Approximate values: calculated results with some random noise added.

The metastable trap level E<sub>t</sub> − E<sub>v</sub> (2+/+) obtained with approximate PBE0 for Ba on Hf's site next to N on O's site in monoclinic HfO2 (P21/c) is about 2.41 eV.
Next is O on C's site next to interstitial H in 4H-SiC (P63mc), where approximate HSE06 hybrid DFT puts the metastable trap level E<sub>t</sub> − E<sub>v</sub> (3+/2+) at 1.2 eV.
Property: metastable trap level E<sub>t</sub> − E<sub>v</sub> (2+/+); system: Al on Ga's site next to interstitial Ga in wurtzite GaN (P63mc) (remark: the host may rearrange around Al_Ga–Ga_i(+1)); approximate r2SCAN meta-GGA value: 1.56 eV.
Here the metastable trap level E<sub>t</sub> − E<sub>v</sub> (+/0) for the Hf–H complex (Hf<sub>Y</sub>–H<sub>i</sub>) in cubic Y<sub>2</sub>O<sub>3</sub> is given by approximate r2SCAN meta-GGA as 1.00 eV.
Density functional theory with approximate HSE06 hybrid DFT puts the metastable trap level E<sub>t</sub> − E<sub>v</sub> (3−/4−) for a Zr monovacancy (V<sub>Zr</sub>) in ordered Hf<sub>0.5</sub>Zr<sub>0.5</sub>O<sub>2</sub> (Pc, #7, chemically ordered alloy) (remark: v_Zr can rearrange into a lower defect) at about 2.05 eV.
